Estimated by a model fitted to DFT

beta-Si3N4 [P63/m], Mg on Si's site next to interstitial Mn
functional: surrogate hybrid DFT (HSE06)
remark: shallow levels aren't counted
acceptor level (-1/0) above Ev: 3.01 eV